Machine-learning estimates for real and hypothetical materials (not calculations).

[ML-DFT-r2SCAN] Sr2RuAu (space group Im-3): interband imaginary permittivity ε″ at 1.5 eV = 17.9
[ML-DFT-r2SCAN] Pt12Ru3Al (space group P4/mmm, #123): interband imaginary permittivity ε″ at 1.5 eV = 44.6
[ML-DFT-r2SCAN] NiPd9Zn2 (space group P-3m1, #164): interband imaginary permittivity ε″ at 1.5 eV = 26.3
[ML-DFT-r2SCAN] BaGaF6 (space group R-3): interband imaginary permittivity ε″ at 1.5 eV = 0.75
[ML-DFT-r2SCAN] SrCa4V2 (space group P4_2/mnm, #136): interband imaginary permittivity ε″ at 1.5 eV = 17.3
[ML-DFT-r2SCAN] Zr4CuCo (space group Imm2): interband imaginary permittivity ε″ at 1.5 eV = 33.4
[ML-DFT-r2SCAN] La2Ti9Al2Cu2Pd4 (space group Imm2, #44): interband imaginary permittivity ε″ at 1.5 eV = 29.9
[ML-DFT-r2SCAN] VFe2Ir2 (space group C2/m, #12): interband imaginary permittivity ε″ at 1.5 eV = 40.5
[ML-DFT-r2SCAN] AlGa2Co2Te3Pd4 (space group P-3m1, #164): interband imaginary permittivity ε″ at 1.5 eV = 22.4
[ML-DFT-r2SCAN] La2PtGe2 (space group C2/m): interband imaginary permittivity ε″ at 1.5 eV = 17.9
[ML-DFT-r2SCAN] Ta2Pd8Se (space group P4/mmm): interband imaginary permittivity ε″ at 1.5 eV = 31.7
[ML-DFT-r2SCAN] SrHfMg6Zn3Cu3 (space group Cmcm, #63): interband imaginary permittivity ε″ at 1.5 eV = 30.7